Formula	Space group	Case	Functional	Remark	Result
Sc2Si2O7	Fd-3m	interstitial As	an ML model of the study of a defect (r²SCAN, against HSE06's band edges)	further charges may be stable	E_form (mid-gap Fermi level, growth conditions favoring the defect) 8.62 eV
MgGaAlO₄	No. 91	cobalt-on-magnesium substitution	an ML model of the study of a defect (r²SCAN, against HSE06's band edges, with one trapped carrier's self-interaction removed)	further charges may be stable	E_form (mid-gap Fermi level, growth conditions favoring the defect) 0.00 eV
MgIn₂SnAs₄	No. 121	nickel-on-tin substitution	an ML model of the study of a defect (r²SCAN+rVV10, against HSE06's band edges)	further charges may be stable	E_form (mid-gap Fermi level, growth conditions favoring the defect) 2.31 eV
La₃CuGeSe₇	No. 173	neptunium-on-lanthanum substitution, in the growth that favours it most	ML-r²SCAN+rVV10 with HSE06 band edges	further charges may be stable	defect formation energy with EF halfway between the VBM and CBM 0.33 eV